Surrogate-model predictions

{"formula": "monoclinic HfO2", "case": "Cd on Hf's site next to Lu on Hf's site", "xc": "estimated HSE06", "energy lowering upon pairing, Cd_Hf(0) + Lu_Hf(0) → Cd_Hf–Lu_Hf(0) [eV]": 0.84}